Please note that all values here are machine-learned estimates of the indicated method's results, not actual calculations or measurements. Some random noise has been added.

For reference, the estimated r2SCAN relaxed work of separation (cost per unit area of detaching the film, with the impurity on the more favourable face) for the interface between Na(110) and TiO2-terminated cubic perovskite-structured SrTiO3(001) containing carbon impurities at 9.9e14 cm⁻² (remark: not checked against measurements) is 0.0 J m-2.
As for RuAl(110) deposited over 9.4e14 chlorine atoms per square centimetre on rhenium diboride-structured ReB2(11-20) (remark: this method has passed no lab check, and failed one on pairs that react), the separation energy per unit area (after relaxation, impurity kept on the side that minimizes the energy) with estimated r²SCAN+rVV10 comes out at about 1.1 J m-2.
For the relaxed work of separation (cost per unit area of detaching the film, with the impurity on the more favourable face) of tugarinovite-structured WO2(111) covered first with sulfur at a coverage of 0.33 ML and then with Pb(001) (remark: this method has passed no lab check, and failed one on pairs that react), estimated r²SCAN+rVV10 yields 0.96 J m-2.
Checked the estimated r²SCAN+rVV10 interfacial work of separation for the Ir(001)/Co2Si-structured Ni2Si(210) junction incorporating 8.1 hydrogen atoms per square nanometre (remark: this method has passed no lab check, and failed one on pairs that react) and got about 3.68 J m-2.
For SnO2-terminated cubic perovskite-structured BaSnO3(001) coated with Tl(0001), with 5.9 oxygen atoms per square nanometre at the boundary (remark: not checked against measurements), the film-substrate work of separation (including relaxation, with the impurity remaining on the surface where it is more stable) at the estimated r2SCAN level of theory is 0.55 J m-2.
This section concerns RuAl(110) in contact with tungsten carbide-structured MoC(10-10) across an interface containing oxygen at a coverage of 1/3 ML (remark: this method has passed no lab check, and failed one on pairs that react), whose separation energy per unit area (after relaxation, impurity kept on the side that minimizes the energy) in estimated r²SCAN+rVV10 is about 1.99 J m-2.
Evaluating the relaxed adhesion energy (work per area to split the interface, minimized over which surface keeps the impurity) for a layer of Au(111) on a substrate of rutile-structured RuO2(110) with 6.8e14 atoms/cm² of chlorine sandwiched between them (remark: not checked against measurements) with estimated r2SCAN gives 0.6 J m-2.
For the relaxed film-substrate work of separation for the interface between Sn(100) and FeSi-structured CoSi(110) containing 1.38 ML of oxygen (remark: this method has passed no lab check, and failed one on pairs that react), the estimated r²SCAN+rVV10 value is 1.4 J m-2.
The table lists the estimated r²SCAN+rVV10 work of separation (relaxed separated slabs minus the joined interface, per unit area, with the impurity on its preferred side) for CuZn(110) deposited over 5.5 atoms of oxygen per square nanometre on K2NiF4-structured Sr2TiO4(001) (remark: this method failed a lab check: a work of adhesion's change between two substrates) as about 0.94 J m-2.
